Machine-learning estimates, not calculations

4H-SiC, interstitial Fe next to interstitial O by surrogate HSE06 => neutral binding energy 1.15 eV
monoclinic HfO2, In_Hf-K_i pair by estimated HSE06 (remark: shallow levels aren't counted) => transition level above valence band (+1/0) 0.36 eV